Approximate values from a learned model for materials that may not exist (not first-principles results)

Calculations on Ba3Zr8IrPd4 in Pc, monoclinic with ML-DFT (r2SCAN) yield a size of the spin polarisation at Fermi level of 3 %. With ML-DFT (r2SCAN), we obtain for Ni4Mo4CsS8 in F-43m, cubic a size of the spin polarisation at Fermi level of 32 %.